Approximate values from a learned model

CoFO in Pmmn, No. 59 by ML-r²SCAN+U+rVV10 → hole density-of-states effective mass 5 m_e
K2MnO8Sn3 in R3m, No. 160 by ML-r²SCAN+U → maximum spin moment within an atomic sphere 4.2 Bohr magnetons